Machine-learning estimates, not calculations

compound; case; functional; remark; result
4H-SiC; Na_i-Na_i pair; ML-estimated HSE06; shallow levels aren't counted; +2/0 charge-state transition energy above the VBM 3.01 eV
monoclinic HfO2; La-on-Hf substitution and the Te_O substitutional defect side by side; estimated HSE06; shallow levels aren't counted; ε(+7/+5) above the valence band maximum 0.39 eV